| compound | space group | case | theory | remark | result |
|---|---|---|---|---|---|
| CeCuF6 | P-1 | - | ML-r2SCAN | - | mh 7.7 m₀ |
| Rb4Al2Cu3Ge2P7 | P-1, triclinic | - | ML-r2SCAN+U+rVV10 | - | ΔHf -0.48 eV atom⁻¹ |
| CsK2CdI5 | I4/mcm | - | ML-r2SCAN+rVV10 | - | CBM effective mass 0.44 m₀ |
| GeO (germanium monoxide) | F-43m, cubic | temperature: 300 | ML-r2SCAN | - | direction-averaged phonon thermal conductivity of the isotopically pure crystal at 300 K from the Boltzmann transport equation with r2SCAN 12.0 W/m-K |
| CoCu3Si8P12 | P1, triclinic | aluminum-on-silicon substitution | ML-r2SCAN with HSE06 band edges | further charges may be stable | (−/0) defect level above the top of the valence band 0.04 eV |
| BiF5 | C2/c | - | ML-r2SCAN and r2SCAN+rVV10 | - | static dielectric constant ε0 6.54 |
| (0001) Nb11Ga4 surface | R-3c, rhombohedral | - | ML-r2SCAN | - | work function 3.85 eV |
| P4/mmm FeNi(101) on C2/c CaGa4O7(100) | - | - | ML-r2SCAN+rVV10 with HSE06 band edges | this method failed a lab check | φBn 1.35 eV |